gold(111)–single-layer WSi2N4 interface by ML-r2SCAN+rVV10 with HSE06 band edges (remark: this method failed a lab check) → electron barrier 1.56 eV